{"formula": "BiB₂₀As₁₀P₉", "sg": "P2₁/c, monoclinic", "case": "temperature: 300", "xc": "ML-r2SCAN", "r2SCAN-BTE orientationally averaged lattice thermal conductivity at 300 K in the isotopically pure limit [W/mK]": 67}
{"formula": "amorphous Si13Sb5Se82", "xc": "ML-r2SCAN+D3", "remark": "a learned potential made the glass", "energy of formation (E_form) [eV per atom]": -0.1}
{"formula": "ScTi on amorphous Al2O3", "xc": "ML-r2SCAN", "remark": "a learned potential made the glass; this method failed a lab check", "effective workfunction Φ_eff [eV]": 3.5}
{"formula": "LaZn₂In₃Ga₂Rh", "sg": "I23, cubic", "xc": "ML-r2SCAN", "predicted energy gap [eV]": 0.0}
{"formula": "Zn0.375Cd0.625Se/Al0.5Ga0.5As0.5Sb0.5 on InSb(110)", "xc": "ML-HSE06 with spin–orbit coupling", "remark": "this method failed a lab check", "conduction band lineup (second layer measured from the first layer) [eV]": 0.4}
{"formula": "amorphous Si₀.₈₃Hf₀.₀₉B₀.₀₈O₁.₀₈N₀.₅₈", "xc": "ML-r2SCAN with HSE06's shift", "remark": "a learned potential made the glass; this method failed a lab check", "predicted optical gap E_opt from Tauc extrapolation [eV]": 4.6}
{"formula": "KBaBiHgO₆", "sg": "F4̄3m, cubic", "xc": "ML-r2SCAN", "bulk modulus B0 [GPa]": 102}
{"formula": "Hf₄MgIn₁₂", "sg": "Fm3̄m, cubic", "case": "In–Mg exchange defect, charge: 0", "xc": "ML-r2SCAN", "site-exchange energy for two neighboring atoms [eV]": 0.4}